Values estimated by a neural network for known or invented materials (not calculations).

P6/mmm SrAg5(10-10) on Pnma SrGd2O4(100) was studied in ML-r²SCAN+rVV10 (remark: this method failed a lab check), where its work of separation equals 1.04 J/m².
hexagonal cadmium selenide (11-20) on top of tetragonal rubidium tetrafluoroaluminate (001) was studied in ML-r²SCAN+rVV10 (remark: this method failed a lab check), where its work of separation equals 0.12 J/m².
CsCl-type SmRh (110) on top of cubic MgPd (100) was studied in ML-r²SCAN+rVV10 (remark: this method failed a lab check), where its work of separation equals 2.95 J/m².
trigonal hafnium ditelluride (0001) on top of cubic cadmium selenide (110) was studied in ML-r²SCAN+rVV10 (remark: this method failed a lab check), where its work of separation equals 0.22 J/m².
Within ML-r²SCAN+rVV10, Pm-3m NdZn(110) on C2/c Ba2ZnO3(010) (remark: this method failed a lab check) is found to have a work of separation of 0.77 J/m².
P63/mmc Zr(0001) on Pmn21 Cu2HgSiS4(110) was studied in ML-r²SCAN+rVV10 (remark: this method failed a lab check), where its work of separation equals 2.74 J/m².
Ia-3 Mg3P2(100) on I4/mcm SrS2(100) was studied in ML-r²SCAN+rVV10 (remark: this method failed a lab check), where its work of separation equals 1.11 J/m².
Within ML-r²SCAN+rVV10, P21/m MoTe2(001) on P63/mmc InSe(0001) (remark: this method failed a lab check) is found to have a work of separation of 0.26 J/m².